Properties predicted by machine learning for possibly hypothetical materials (not simulated directly):

The (111) surface of Na2Tl5Ag3Zn2Hg2Te14 (C2/m) was studied in ML-r²SCAN, where its specific surface energy equals 0.19 J/m2.
Within ML-r²SCAN, cubic V<sub>6</sub>AlP (221) (Pm-3) is found to have a specific surface energy of 2.52 J/m2.